Estimated by a model fitted to DFT

At the surrogate r2SCAN level, interstitial Te diffusion in La2O3 (space group P-3m1) (hexagonal, charge +2) shows a rate-limiting migration barrier of 1.17 eV.
According to estimated hybrid DFT (HSE06), the complex formed by a F atom occupying an O lattice site and an interstitial vanadium atom in cassiterite (tin(IV) oxide) (remark: shallow levels aren't counted) has a (3+/4+) defect level above the top of the valence band of 1.62 eV.
According to ML-predicted HSE06, yttrium substituting for hafnium beside lutetium at a hafnium site in HfO2 (space group Pca21) has a binding energy (attraction positive) for Lu_Hf(0) + Y_Hf(+1) → Lu_Hf–Y_Hf(+1) of 0.75 eV.
At the ML-estimated HSE06 level, Hf on In's site next to interstitial Cl in zinc-blende InP shows a binding energy (positive if they attract) (Hf_In(+1) + Cl_i(+1) → Hf_In–Cl_i(+2)) of -0.01 eV.
At the surrogate HSE06 level, diffusion of interstitial vanadium in TiO2 (space group P42/mnm) (rutile, +3 charge state) shows a migration barrier of 1.02 eV.
According to ML-estimated HSE06, tungsten in place of one boron atom beside a Be_B substitution in c-BN (remark: shallow levels aren't counted) has a (+1/0) level measured from the valence band maximum of 3.16 eV.
At the ML-HSE06 level, vanadium at an interstitial site paired with Mg replacing Sc in bixbyite scandium oxide shows a binding energy of the complex (positive if bound) for Mg_Sc[-] + vanadiumᵢ[3+] ⇌ (Mg_Sc-vanadiumᵢ)[2+] of 1.39 eV.
According to ML-estimated HSE06 hybrid DFT, vanadium replacing Si next to the Cl interstitial in 4H-SiC has a binding energy of the complex (vanadium_Si^{-1} + Cl_i^{-1} -> (vanadium_Si–Cl_i)^{-2}, isolated defects minus complex) of 0.67 eV.
At the ML-estimated HSE06 level, an Al_Ca substitution next to In in place of one Ca atom in fluorite CaF2 shows a complex binding energy, Al_Ca(+1) + In_Ca(-1) → Al_Ca–In_Ca(0) of 1.15 eV.
At the surrogate HSE06 level, an extra, interstitial Zn atom beside B replacing a Zn atom in wurtzite ZnO (remark: shallow levels aren't counted) shows a transition level below conduction band (+3/+1) of 0.52 eV.
According to estimated HSE06, a complex of an O vacancy and a Fe atom at an interstitial site in hafnon, HfSiO4 has a fixed-charge binding energy for v_O(0) + Fe_i(0) → v_O–Fe_i(0) of 1.2 eV.
According to ML-estimated HSE06, interstitial Co with Ti on the Al sublattice as its nearest neighbour in wurtzite AlN (space group P63mc) has a binding energy of the pair in charge state -1 of 1.02 eV.
According to ML-r2SCAN, S on interstitial sites in charge state +2 in orthorhombic Si2N2O has a diffusion barrier of 0.89 eV.
At the ML-predicted HSE06 level, the Mg_Si-Zn_Si pair in α-quartz SiO2 (space group P3221) (remark: shallow levels aren't counted) shows a 0/-1 ionization level above the VBM of 2.31 eV.
At the ML-estimated HSE06 level, a nearest-neighbor pair of interstitial sodium and carbon on the oxygen site in β-Ga2O3 (space group C2/m) shows a complex binding energy for total charge +5 of -1.52 eV.
According to ML-r2SCAN, interstitial P carrying total charge -1 in InGaZnO4 (ordered crystalline) has an energy barrier for diffusion (excluding formation) of 0.97 eV.
At the estimated HSE06 level, a Zr atom occupying an Al site paired with a Na interstitial in α-Al2O3 (remark: shallow levels aren't counted) shows a -1/-2 transition level relative to the CBM (downward) of 0.38 eV.
At the surrogate HSE06 level, a nearest-neighbor pair of a H interstitial and interstitial Be in β-Si3N4 shows a pair binding energy at total charge +1 of 3.05 eV.
According to ML-estimated r2SCAN, Ti atom at an interstitial site with charge +1 in WSe2 (space group P63/mmc) (bulk 2H) has a migration barrier of 1.65 eV.
At the ML-HSE06 level, the Zn-on-Ga substitution directly beside one Cd atom in place of a host Ga atom in wurtzite GaN (remark: shallow levels aren't counted) shows a -1/-2 level below the conduction band minimum of 1.97 eV.
At the ML-r2SCAN level, interstitially diffusing Hf with charge +2 in ZnS (space group F-43m) (zinc-blende) shows a kinetic barrier to long-range diffusion of 1.2 eV.
At the estimated HSE06 level, a nearest-neighbor pair of tantalum at an aluminum site and lithium substituting for lanthanum in rhombohedral perovskite LaAlO3 shows a binding energy (positive if they attract) (Li_La(-1) + Ta_Al(+2) → Li_La–Ta_Al(+1)) of 0.72 eV.
According to surrogate HSE06, Re on the Ga sublattice adjacent to a single K interstitial in zinc-blende GaAs (space group F-43m) (remark: shallow levels aren't counted) has a transition level above valence band (+1/0) of 0.96 eV.
According to estimated HSE06, a nearest-neighbor pair of interstitial F and a P_Zr substitution in monoclinic ZrO2 (remark: shallow levels aren't counted) has a transition level above valence band (+1/0) of 1.04 eV.
At the estimated HSE06 level, a single H interstitial as a nearest neighbour of Mg substituting for Zr in HfZrO4 (space group Pc) (an ordered alloy) (remark: shallow levels aren't counted) shows a transition level above valence band (+1/-1) of 0.97 eV.
At the surrogate r2SCAN level, Sb_i, q = +3 in LiTaO3 (space group R3c) (rhombohedral) shows a migration barrier of 2.3 eV.
At the ML-HSE06 level, the Al_i-F_i pair in zinc-blende AlAs (space group F-43m) shows a complex binding energy, Al_i(+3) + F_i(-1) → Al_i–F_i(+2) of 1.64 eV.
At the estimated HSE06 level, the In_Ge-N_i pair in diamond-cubic Ge shows an energy released by the reaction In_Ge(-1) + N_i(0) → In_Ge–N_i(-1) of 0.36 eV.
According to ML-estimated HSE06, aluminum at a silicon site paired with a Na_i interstitial in silicon has a complex binding energy, Al_Si(-1) + Na_i(+1) → Al_Si–Na_i(0) of 0.57 eV.
At the estimated HSE06 level, the Ni interstitial immediately neighbouring O occupying one C site in cubic diamond (C) shows a binding energy with pair and constituents neutral of 2.72 eV.
According to ML-predicted r2SCAN, the interstitial Te atom with charge 0 in MoS2 (bulk 2H) has a hopping barrier for long-range diffusion of 0.92 eV.
According to estimated HSE06, Ge on Mg's site next to interstitial Na in MgO (space group Fm-3m) has a binding energy (positive if they attract) (Ge_Mg(-2) + Na_i(+1) + e⁻ → Ge_Mg–Na_i(-2)) of 1.38 eV.